Surrogate-model predictions

When Te on the O site next to an extra, interstitial Co atom in HfSiO4 [I41/amd] is calculated with ML-estimated HSE06, the reaction energy gain for Te_O(+2) + Co_i(+2) → Te_O–Co_i(+4) is -0.88 eV.
We ran ML-HSE06 on the P_Te-W_Cd pair in zinc-blende CdTe [F-43m] and found that its fixed-charge binding energy for P_Te(-1) + W_Cd(+2) → P_Te–W_Cd(+1) is 0.9 eV.
We ran estimated HSE06 on the Ta_Hf-Na_i complex in polar orthorhombic HfO2 and found that its binding energy (positive if they attract) (Ta_Hf(-4) + Na_i(+1) → Ta_Hf–Na_i(-3)) is 1.43 eV.
We ran ML-predicted HSE06 on a complex of a single Li atom replacing Zr and W substituting for Zr at nearest-neighbour separation in Hf0.5Zr0.5O2 in hafnia's polar orthorhombic form, with Hf and Zr in alternate (001) planes and found that its binding energy (positive if they attract) (Li_Zr(-3) + W_Zr(-2) → Li_Zr–W_Zr(-5)) is -0.6 eV.
When Mg on Si's site next to Se on O's site in orthorhombic Si2N2O is calculated with ML-HSE06, the binding energy for all-neutral constituents is 2.78 eV.
We ran ML-estimated HSE06 on the first-neighbour pair formed by Be substituting for Al and one Fe atom in place of a host Al atom in 2H-AlN and found that its complex binding energy, Be_Al(0) + Fe_Al(0) → Be_Al–Fe_Al(0) is 0.29 eV.
When Cl on Si's site next to interstitial vanadium (V, which isn't a vacancy) in diamond cubic Si [Fd-3m] is calculated with ML-predicted HSE06, the association energy (energy cost of separating the pair) for (Cl_Si–vanadium_i)[+] from Cl_Si[0] + vanadium_i[+] is 1.71 eV.
We ran surrogate HSE06 on the Mg_Si-Sb_Si pair in α-quartz SiO2 [P3221] and found that its neutral binding energy is 4.27 eV.
When a nearest-neighbor pair of a N atom at an interstitial site and substitutional K on the Ga sublattice in zinc-blende GaAs [F-43m] is calculated with ML-HSE06, the binding energy (positive if they attract) (Fermi level at the valence band's top) is 0.79 eV.
When As at a site normally held by W and the As_S substitutional defect on neighbouring sites in 2H-WS2 [P63/mmc] is calculated with ML-HSE06, the charge-conserving binding energy for As_S(0) + As_W(-1) → As_S–As_W(-1) is 0.23 eV.
When copper replacing a scandium atom paired with molybdenum substituting for scandium in bixbyite Sc2O3 is calculated with ML-predicted HSE06, the Fermi-level-dependent binding energy at mid-gap is 1.02 eV.
We ran surrogate HSE06 on a nearest-neighbor pair of Pd at a Si site and Ge at a Si site in 4H-SiC [P63mc] and found that its binding energy (attraction positive) for Ge_Si(0) + Pd_Si(+1) → Ge_Si–Pd_Si(+1) is -0.07 eV.